A fitted model's guesses for known or invented materials (not calculations)

Compound  Space group  System  Theory  Remark  Result
SrBi$_{2}$S$_{4}$  R$\bar{3}$m  -  ML-HSE06+D3  -  predicted band gap 1.64 eV
a-Sn$_{0.85}$Zr$_{0.15}$O$_{2}$  -  -  ML-r²SCAN  a learned potential made the glass  static dielectric constant 15.5
Cs$_{2}$NaLiPb$_{2}$O$_{6}$(100) surface  P1  -  ML-r²SCAN+rVV10  -  ionization potential 4.30 eV
LiAl3As2Te2  P-4m2  Te and Al on each other's sites, charge: 0  ML-r²SCAN  -  energy to exchange two nearby atoms 3.94 eV
Ge$_{3}$Te$_{4}$  Pnma  migration of the Te vacancy, ion charge: 2, path: the easiest  ML-HSE06 on a learned potential's paths  -  migration barrier 0.69 eV
WSi$_{2}$ (110)/monolayer HfSe$_{2}$ junction  -  -  ML-r²SCAN+rVV10  -  unrelaxed work of separation 0.77 J/m²
a-As$_{30}$In$_{19}$Si$_{51}$  -  -  ML-r²SCAN+rVV10  a learned potential made the glass  Young's modulus 68 GPa
CaGa$_{2}$O$_{4}$(010) surface  P2$_{1}$/m  -  ML-r²SCAN  -  ionization potential 5.62 eV
MgPtO3  P63/mmc  -  ML-r²SCAN+U and HSE06  -  static permittivity 9.5
a-B$_{14}$H$_{30}$La$_{17}$N$_{39}$ (2.545 g/cm3)  -  -  ML-r²SCAN+rVV10  a learned potential made the glass  formation energy -1.06 eV/atom
BaGe$_{7}$P$_{12}$  R$\bar{3}$  -  ML-r²SCAN+rVV10  without LO-TO splitting  top optical phonon 441 cm⁻¹
La$_{6}$IrAg$_{5}$(001) surface  Cmmm  -  ML-r²SCAN  -  work function 2.93 eV
BaCuF6  P42mc  -  ML-r²SCAN  -  bulk modulus 48.0 GPa
NiIn$_{2}$SnTe  P4/mmm  -  ML-HSE06  -  predicted band gap 0.00 eV
Zr$_{2}$HfN$_{2}$(110) surface  I4/mmm  -  ML-PBEsol  -  work function 3.17 eV
AuGa–O-terminated diamond (110) interface  -  -  ML-r²SCAN with HSE06 band edges  this method failed a lab check  electron barrier 3.67 eV